Calculated results with some random noise added

We ran approximate HSE06 on the 1NN complex of Sr occupying one Hf site with one Zr atom in place of a host Hf atom in monoclinic HfO2 (space group P21/c) (remark: the host may rearrange around Sr_Hf(0)) and found that its binding energy (positive if they attract) (Sr_Hf(0) + Zr_Hf(0) → Sr_Hf–Zr_Hf(0)) is -0.34 eV.